TaSe2Br2 bilayer by ML-r²SCAN+rVV10 (remark: this method failed a lab check) → separation energy per unit area 0.23 J/m2
bilayer YBr3 by ML-r²SCAN+rVV10 (remark: this method failed a lab check) → separation energy per unit area 0.16 J/m2
bilayer AuSOs by ML-r²SCAN+rVV10 (remark: this method failed a lab check) → separation energy per unit area 0.45 J/m2
AlGaTe3 bilayer by ML-r²SCAN+rVV10 (remark: this method failed a lab check) → separation energy per unit area 0.24 J/m2
Ni2Se3 bilayer by ML-r²SCAN+rVV10 (remark: this method failed a lab check) → separation energy per unit area 0.49 J/m2
bilayer HfNBr (group 59) by ML-r²SCAN+rVV10 (remark: this method failed a lab check) → separation energy per unit area 0.25 J/m2
VRuTe4 bilayer by ML-r²SCAN+rVV10 (remark: this method failed a lab check) → separation energy per unit area 0.38 J/m2
BiSbTe3 bilayer by ML-r²SCAN+rVV10 (remark: this method failed a lab check) → separation energy per unit area 0.31 J/m2
WS2 bilayer by ML-r²SCAN+rVV10 (remark: this method failed a lab check) → separation energy per unit area 0.34 J/m2
Ge2Bi2S5 bilayer by ML-r²SCAN+rVV10 (remark: this method failed a lab check) → separation energy per unit area 0.29 J/m2
bilayer Ta2S by ML-r²SCAN+rVV10 (remark: this method failed a lab check) → separation energy per unit area 0.62 J/m2
AgAsH2O2 bilayer by ML-r²SCAN+rVV10 (remark: this method failed a lab check) → separation energy per unit area 0.29 J/m2